Approximate values: calculated results with some random noise added.

The approximate DFT-r2SCAN prediction for the W_sep (unrelaxed) of crystalline Pt3Al on amorphous HfO2 with 2 O/nm² between them (remark: a learned potential made the glass) is about 2.51 J m⁻².
The approximate r2SCAN+rVV10 data give the Wad (unrelaxed) for monolayer PbI2 on Al(110) as about 0.4 J m⁻².
With exchange and correlation described by approximate r2SCAN+rVV10, the Wad (unrelaxed) for monolayer ZrSe2 on Al(111) is about 1.2 J m⁻².
For amorphous SiO2 with a Co3Ta overlayer (remark: a learned potential made the glass), approximate DFT-r2SCAN gives the W_sep (unrelaxed) as 0.89 J m⁻².
For reference, the approximate r2SCAN+rVV10 Wad (unrelaxed) for single-layer Sb2Te3/Ga(010) is 0.65 J m⁻².
Approximate DFT-r2SCAN W_sep (unrelaxed) for amorphous ZrO2 with a crystalline Nb3Hf overlayer, with 7 O/nm² at the interface (remark: a learned potential made the glass): 2.35 J m⁻².
Checked the approximate r2SCAN+rVV10 Wad (unrelaxed) for monolayer WSi2N4 on Pb(111) and got 0.33 J m⁻².
Result for single-layer GaSe/NbC(100), approximate r2SCAN+rVV10 level, Wad (unrelaxed): 0.89 J m⁻².
